The numbers that follow are not calculations or measurements: all are machine-learned estimates of what the specified method would give. Some random noise has been added.

This section concerns a single Bi atom replacing Si at the plane of contact between Lu (hcp) and Si (110) (remark: an idealized interface), whose segregation energy (dopant energy at the best interface site minus that inside the semiconductor) in ML-r²SCAN is -1.98 eV.
Question: For the VGe2 (CrSi2 type)/SiGe (100) heterointerface hosting a single Se atom replacing Si (remark: an idealized interface), what is the solute segregation energy (energy with the dopant at its preferred interface site less that with it in the semiconductor) in ML-r²SCAN? Answer: -1.8 eV.
In the ML-r²SCAN description of the Ga_Si substitutional defect located at the Si (110)/PdSi (MnP type) boundary (remark: an idealized interface), the best-site segregation energy is -0.7 eV.
For the energy of segregation (dopant at the optimal interface site minus dopant in the semiconductor) for Te on a host lattice site at the boundary between Ge (111) and a film of Ir2Si (remark: an idealized interface), the ML-r²SCAN value is -2.8 eV.
System: the Ru_i defect at the plane of contact between TaC and Ge (110) (remark: an idealized interface); functional: ML-r²SCAN; dopant segregation energy: -2.8 eV.
What does ML-r²SCAN give for the interface segregation energy (lowest-energy interface site minus semiconductor bulk site) of an extra H atom between lattice sites at the interface between TiSi2 and Ge (110) (remark: an idealized interface)? -0.8 eV.
The ML-r²SCAN prediction for the bulk-to-interface transfer energy (dopant energy at the best interface site minus that in the semiconductor) of interstitial B at the interface of Ge (100) with an overlayer of PdIn (remark: an idealized interface) is -2.35 eV.
Question: For a single Na interstitial located at the Ge (110)/Rh boundary (remark: an idealized interface), what is the segregation energy (negative when the best interface site is more stable than a site inside the semiconductor) in ML-r²SCAN? Answer: -1.00 eV.
System: Mg occupying one Si site at the buried interface of Pt2Si (ThH2 type)-covered Si (111) (remark: an idealized interface); functional: ML-r²SCAN; segregation energy (dopant energy at the best interface site minus that inside the semiconductor): -1.7 eV.
